Neural-network predictions for real and hypothetical materials (not simulated directly):

[ML-r²SCAN+rVV10] RuAl(110) on ZnWO4(010) (wolframite structure) (remark: this method failed a lab check): work of separation = 1.1 J/m²
[ML-r²SCAN+rVV10] Tl (0001) in contact with bixbyite-type Sc2O3 (110) (remark: this method failed a lab check): work of separation = 0.6 J/m²
[ML-r²SCAN+rVV10] Nb(110) on N-ended MoN(11−20) (δ-MoN structure) (remark: this method failed a lab check): work of separation = 4.2 J/m²
[ML-r²SCAN+rVV10] Pb (111) in contact with fluorite-type CoSi2 (110) (remark: this method failed a lab check): work of separation = 1.6 J/m²
[ML-r²SCAN+rVV10] Ta (110) in contact with β-NaFeO2-type MgSiN2 (100) (remark: this method failed a lab check): work of separation = 2.9 J/m²
[ML-r²SCAN+rVV10] In(101) on SnO2(101) (rutile structure) (remark: this method failed a lab check): work of separation = 1.4 J/m²
[ML-r²SCAN+rVV10] Sn (100) in contact with In2O3 (11−20) (corundum type) (remark: this method failed a lab check): work of separation = 1.0 J/m²
[ML-r²SCAN+rVV10] Ag (001) in contact with SrO-terminated cubic perovskite-type SrTiO3 (001) (remark: this method failed a lab check): work of separation = 0.7 J/m²
[ML-r²SCAN+rVV10] Re (0001) in contact with monazite-type LaPO4 (001) (remark: this method failed a lab check): work of separation = 1.0 J/m²
[ML-r²SCAN+rVV10] Al (001) in contact with BaO-terminated cubic perovskite-type BaSnO3 (001) (remark: this method failed a lab check): work of separation = 0.9 J/m²
[ML-r²SCAN+rVV10] Ni(111) on Mo-ended SrMoO3(001) (cubic perovskite structure) (remark: this method failed a lab check): work of separation = 2.4 J/m²
[ML-r²SCAN+rVV10] Fe (110) in contact with X1 oxyorthosilicate-type La2SiO5 (100) (remark: this method failed a lab check): work of separation = 1.3 J/m²